- lanthanum potassium tin selenide La₃KSnSe₇ in P6₃: ML-r²SCAN+rVV10 atomisation energy per atom including spin-orbit effects 4.72 eV/atom